ML estimates for materials that may not exist:

[ML-r2SCAN] Li2Zr14Zn21InRu7 in C2/m: E_f = -0.39 eV atom⁻¹
[an ML model of a dielectric-dependent hybrid + spin-orbit coupling] KTaO3/BaSnO3 on CaZr0.5Ge0.5O3(001) (remark: this method failed a lab check): ΔE_v (first layer relative to the second layer) = 0.30 eV
[an ML model of a learned potential] amorphous Si₀.₄₅Ta₀.₃₈Ti₀.₁₃Zr₀.₀₄O₁.₆₈N₀.₃₄: mass density (ρ) = 4.61 g/cm³
[ML-r2SCAN] intermetallic BaAu₆Bi₄ in P31m: free-carrier plasma frequency = 3.17 eV
[ML-HSE06 on a learned potential's paths] La₃CoWO₆S₃ in P6₃/m, S vacancy hopping, ion charge: 1, path: the easiest: migration energy barrier = 1.35 eV
[ML-r2SCAN] intermetallic Y₄Ta₃Bi in P4/mmm: predicted E_gap = 0.00 eV
[ML-r2SCAN+D3] amorphous Ge40Ga15S39Se6 (remark: a learned potential made the glass): formation energy = -0.25 eV atom⁻¹
[ML-r2SCAN+rVV10 with HSE06 band edges] PNF2 in Cmc21, O on N's site, in the growth that favours it most (remark: further charges may be stable): defect formation energy at mid-gap = 1.81 eV
[ML-r2SCAN+rVV10] La₃MoSeS₁₃ in Cm: predicted E_gap = 0.76 eV
[ML-r2SCAN+rVV10] CsBO2 in R-3c: G = 8.7 GPa
[ML-r2SCAN+rVV10] ZrO2 in P-3m1, (10-12) surface: ionization potential = 7.02 eV
[ML-r2SCAN] Rb₃CaCeAgSe₈ in P2₁2₁2: isotropic average of the lattice thermal conductivity tensor at 300 K without isotopic disorder (phonon Boltzmann equation, r2SCAN meta-GGA) = 0.54 W/(m·K)
[ML-r2SCAN] intermetallic Fe₆Ga₂Al in R3m: free-carrier plasma frequency = 5.33 eV
[ML-r2SCAN] a-HfO₂ with a crystalline NbHfC₂ metal gate, interfacial oxygen 4.5 nm⁻² (remark: a learned potential made the glass): unrelaxed work of separation = 3.40 J/m²
[ML-r2SCAN+rVV10] amorphous Ge₆₂Sb₂₃Se₁₅ (at.%) (remark: a learned potential made the glass): modulus of elasticity in tension = 51.6 GPa
[ML-r2SCAN+U] ZrSnGeO₆ in P321 (remark: without LO-TO splitting): ω_max(Γ) = 773 cm⁻¹
[ML-r2SCAN+rVV10] monoclinic Ba₂TiO₄ (010) covered by tetragonal V₃B₂ (100) (remark: this method failed a lab check): W_sep = 1.59 J/m²
[ML-r2SCAN with HSE06 band edges] Zn₂SiO₄ phase II, Al atom occupying a Zn lattice site (AlZn), in the growth that favours it most (remark: further charges may be stable): defect formation energy at mid-gap = -0.53 eV
[ML-r2SCAN] intermetallic Sc₃Mg₂Al in P4/mmm: free-carrier plasma frequency = 3.15 eV
[an ML model of a learned potential] amorphous Ge₁₃Sb₁₇Te₆₁Se₉ (at.%): mass density (ρ) = 5.56 g/cm³
[ML-r2SCAN+rVV10] amorphous Si₀.₉₃Al₀.₀₇O₁.₂₂N₀.₅ (remark: a learned potential made the glass): formation energy = -2.32 eV atom⁻¹
[ML-r2SCAN] Rb₂BaSiO₄ in C2/m, (111)-oriented surface: surface energy σ = 0.43 J/m²
[ML-r2SCAN+rVV10 with HSE06 band edges] cubic Ni₃Si (110)/trigonal ZrSe₂ (0001) interface (remark: this method failed a lab check): Schottky barrier to the conduction band = 0.15 eV
[ML-HSE06] Zr₂Te₂SeO in R-3: high-frequency relative permittivity = 10.4